compound, space group, system, functional, defect formation energy [eV]
K2ZnO2, "I4/mmm, tetragonal", "neutral oxygen-site vacancy, O-rich limit", ML-r2SCAN, 3.81
NiZnGe, "P4, tetragonal", "neutral zinc-site vacancy, Zn-rich limit", ML-r2SCAN, 0.83